Properties predicted by machine learning (not first-principles results).

formula, symmetry, system, theory, work function [eV]
CsAg3Au2, P-31m, (0001) surface, ML-r2SCAN, 1.55